Estimates, from a fitted model

For each compound: ML-estimated C_11 [gigapascals]; ML-estimated volume per atom [Å³]
Mn2.93Ge1.07: 131 13.50
BaLaCoFeO5: 215 13.38
ZnBrF: 75 19.86
NbCr: 338 14.97
ZnMg (No. 221): 84 17.87
SiW5N2: 517 12.29
KLiSeO4: 50 15.48
W0.8Cr0.2 (No. 225): 512 15.08
ZnAu0.98Rh0.02 (No. 221): 146 15.56
InMg3: 66 22.5
Mo3Sb3.74Te3.26 (No. 229): 166 23.0
SrCs2S2: 41.0 36.7
HoKCs2Cl6: 40.3 34.1
Ca0.1Sr0.4La0.5Fe0.94Al0.06O3: 258 11.82
Fe5K3SSe8: 34.6 25.2
Ag0.91Cu0.09 (No. 225): 133 16.57